# Output of a DFT surrogate for real and hypothetical materials (not calculations)

ML-r2SCAN with HSE06 band edges run on Li4SrP2 [R-3m, rhombohedral], Y_Li, growth conditions giving the lowest defect formation energy (remark: further charges may be stable) finished: formation energy E_f of the defect with charge +1 for a Fermi level at the top of the valence band = 0.45 eV
ML-r²SCAN run on NbIn6CO8 [P4mm, tetragonal] finished: 400–700 nm absorption cross section per volume of a sphere in water in the small-particle limit = 6.64 μm²/μm³
ML-r2SCAN+rVV10 run on CsBa4Si5 [Pmmn, orthorhombic] finished: elastic modulus (E) = 40.6 GPa
ML-r²SCAN run on MnFeH2 [P-6m2, hexagonal] finished: C12 = 76 GPa